Estimates for ideal, clean interfaces

## calcium(001)/tantalum monoboride (111) interface
estimated r2SCAN+rVV10 results
remark: this method has passed no lab check, and failed one on pairs that react
work of separation: 2.18 J/m²

## Fm3̄m aluminum(110)/P2₁/m Ir₄Si₅(001) interface
estimated r2SCAN+rVV10 results
work of separation: 2.89 J/m²

## R3̄m MgAl₂Se₄(0001)/Pnma calcium orthogermanate (100) interface
estimated r2SCAN+rVV10 results
work of separation: 0.31 J/m²

## Fm3̄m titanium nitride (100)/Im3̄m iron(100) interface
estimated r2SCAN+rVV10 results
work of separation: 5.03 J/m²

## Pm3̄m TmIn₃(110)/P4/nmm tin monoxide (001) interface
estimated r2SCAN+rVV10 results
remark: this method failed a lab check: work of separation
work of separation: 0.74 J/m²

## P4/mmm titanium aluminide (001)/I4₁/a barium molybdate (101) interface
estimated r2SCAN+rVV10 results
remark: this method failed a lab check: work of separation
work of separation: 1.84 J/m²

## P6₃/m Nb₃S₄(101̄0)/Pm3̄m cesium auride (110) interface
estimated r2SCAN+rVV10 results
remark: this method failed a lab check: work of separation
work of separation: 1.32 J/m²

## I4/mcm Ta₂Ni(101)/P6̄m2 molybdenum monocarbide (112̄0) interface
estimated r2SCAN+rVV10 results
work of separation: 5.14 J/m²